Estimates from a network trained on simulations for possibly hypothetical materials.

Crystal; Symmetry; Case; Method; Remark; Result
K2CaPbCl6; P-1; -; ML-r2SCAN+rVV10; -; formation energy -2.19 eV/atom
cubic CsPbBr₃(100) covered by WN(0001); -; -; ML-r2SCAN+rVV10 with HSE06 band edges; this method failed a lab check; electron barrier 0.70 eV
CaTe(100) with a ZnAl₂O₄(100) overlayer; -; -; ML-r2SCAN+rVV10 with HSE06 band edges; -; valence offset (film less substrate) -3.44 eV
melt-quenched amorphous Zr₀.₅₄Ba₀.₃Y₀.₁₆O₀.₆₉₅N₀.₆₁₇; -; -; ML-r2SCAN+rVV10; a learned potential made the glass; formation energy -2.55 eV/atom
amorphous Al39As24Ge21Ga16 oxide; -; -; ML-r2SCAN+rVV10; a learned potential made the glass; formation energy -2.26 eV/atom
MoSe2; P63/mmc; F on Se's site; ML-DFT-HSE06; further charges may be stable; transition level above valence band (+1/0) 0.61 eV
tetragonal Li₃Mg(001) surface; P4/mmm; -; an ML model of the study of adsorption in HSE06 (starting from r2SCAN's structures); -; adsorption energy of HCOO by HSE06 -3.30 eV
cubic Ru₂GaSb; Fm3̄m; -; ML-DFT-r2SCAN; -; phonon-limited resistivity at 300 K 10.7 μΩ cm
RhBi on O-terminated diamond(111); -; -; ML-r2SCAN with HSE06 band edges; this method failed a lab check; electron barrier 4.06 eV
orthorhombic Si₉Fe₃Ge₄; Ama2; -; ML-DFT-r2SCAN; -; formation energy 0.03 eV/atom
cubic CdZn₃Te₄; P4̄3m; -; ML-DD-RSH-CAM with spin-orbit coupling; -; estimated band gap 2.13 eV
orthorhombic BaTeSe₃; Pnma; -; ML-r2SCAN and r2SCAN+rVV10; -; static dielectric constant 16.7
monoclinic Zn₄Au₂Sn₅(001) surface; P2/m; -; ML-DFT-r2SCAN; -; surface energy 0.46 J/m2
rhombohedral DyInS₂; R3̄m; -; ML-r2SCAN+rVV10; -; formation energy -1.65 eV/atom
AgCuTaO4; Imma; Ag migration by the interstitial mechanism, charge: 1, path: the easiest; ML-r2SCAN+U on a learned potential's paths; -; migration barrier 0.06 eV
HfPd₃/β-Ga₂O₃(001) contact; -; -; ML-DFT-r2SCAN; -; interface energy 0.74 J/m²
triclinic Tl₂SiS₃; P1̄; Y(Tl); ML-DFT-HSE06; further charges may be stable; transition level above valence band (+1/0) 2.26 eV
MnNi4Ga; P21/m; (100) surface; ML-RPBE; -; adsorption energy of N by RPBE -0.19 eV
Fm-3m K2SiF6(110) on Pnnm InS(010); -; -; ML-r2SCAN+rVV10; this method failed a lab check; work of separation 0.25 J/m²
triclinic Ba₂Sr₃Ca₅B₁₀O₂₅; P1; V(O); ML-DFT-HSE06; further charges may be stable; transition level above valence band (0/-1) 5.98 eV
trigonal Ca₃P₂; P3̄m1; P–Ca exchange defect, charge: 0; ML-r2SCAN+rVV10; -; energy to exchange two nearby atoms 5.55 eV
GeBi7SbSe14; Ibca; -; ML-HSE06+D3; -; estimated band gap 0.92 eV
monoclinic TeMo₂Se₆O₃; Cc; N(Te), under the most favorable growth conditions for the defect; ML-r2SCAN with HSE06 band edges; further charges may be stable; formation energy with Fermi level in mid gap 2.96 eV
MgRh2Ga5; Immm; -; ML-DFT-r2SCAN; -; plasma frequency 4.94 eV